# Machine-learning estimates for real and hypothetical materials (not simulated directly)

Calculations on Zn4Ni5Bi4 in R3m with ML-r²SCAN yield an imaginary part of the dielectric constant due to interband transitions at 2 eV of 17.
Calculations on Y₂MnInAs in P4/mmm with ML-r²SCAN yield an imaginary part of the dielectric constant due to interband transitions at 2 eV of 16.
Calculations on Y2MgGa15Co9Rh4 in P-4m2 with ML-r²SCAN yield an imaginary part of the dielectric constant due to interband transitions at 2 eV of 19.
Calculations on Ca₈MgPt₂ in C2/m with ML-r²SCAN yield an imaginary part of the dielectric constant due to interband transitions at 2 eV of 7.
Calculations on Ti8PtCu3 in P4/mmm with ML-r²SCAN yield an imaginary part of the dielectric constant due to interband transitions at 2 eV of 29.
With ML-r²SCAN+rVV10, we obtain for MgSb₂ in C2/m an imaginary part of the dielectric constant due to interband transitions at 2 eV of 21.
Calculations on MoFe2Si3 in Pmc21 with ML-r²SCAN yield an imaginary part of the dielectric constant due to interband transitions at 2 eV of 18.
With ML-r²SCAN, we obtain for SrNiCuSi in P-3m1 an imaginary part of the dielectric constant due to interband transitions at 2 eV of 9.